Machine-learning estimates, not calculations

Crystal & Symmetry & System & Method & Remark & Result \\
\hline
rhombohedral LaAlO3 & - & V(La)–Sb(La) center & ML-HSE06 hybrid DFT & - & association energy ((Sb(La)-V(La)) (q = -1) from Sb(La) (q = +2) + V(La) (q = -3), positive if bound) 1.15 eV \\
ferroelectric orthorhombic HfO2 & - & W(Hf)–Ti(Hf) center & ML-predicted HSE06 hybrid DFT & - & association energy ((Ti(Hf)-W(Hf)) (q = -4) from Ti(Hf) (q = -1) + W(Hf) (q = -3), positive if bound) -0.12 eV \\
diamond-cubic Ge & Fd-3m, no. 227 & Cu(i)–Bi(Ge) center & ML-HSE06 hybrid DFT & shallow levels aren't counted & trap depth Ec − Et (2+/0) 0.14 eV \\
cassiterite (SnO2) & - & K(i)–As(Sn) center & ML-predicted HSE06 hybrid DFT & - & association energy ((As(Sn)-K(i)) (q = 0) from As(Sn) (q = -1) + K(i) (q = +1), positive if bound) 0.88 eV \\
zinc-blende InP & - & V(P)–B(In) center & ML-HSE06 hybrid DFT & shallow levels aren't counted & trap level Et − Ev (0/-) 1.3 eV \\
zinc-blende ZnSe & - & V(Se)–C(Se) center & estimated HSE06 hybrid DFT & - & association energy (neutral pair from neutral constituents, positive if bound) 2.8 eV \\
zircon (ZrSiO4) & - & Zr(i)–Ta(Si) center & ML-estimated HSE06 hybrid DFT & - & association energy (neutral pair from neutral constituents, positive if bound) 2.37 eV \\
tetragonal ZrO2 & - & migration of the Al(Zr)–V(Zr) pair, -5 charge state & ML-r2SCAN meta-GGA & - & migration barrier 2.57 eV \\
theta-Al2O3 & - & Zr(Al)–Sn(Al) center & ML-estimated HSE06 hybrid DFT & - & association energy (EF at midgap, positive if bound) -0.49 eV \\
3C-SiC & F-43m, No. 216 & C-vacancy-assisted migration of C-site Mn, charge state +2 & ML-predicted r2SCAN meta-GGA & - & migration barrier 5.5 eV \\
zinc-blende GaAs & F-43m & As on Ga's site next to Be on Ga's site & ML-estimated HSE06 hybrid DFT & shallow levels aren't counted & trap level Et − Ev (0/-) 1.09 eV \\
GeO2 & P42/mnm & vanadium migration by the interstitial mechanism, rutile, charge +2 & estimated r2SCAN meta-GGA & - & migration barrier 1.14 eV \\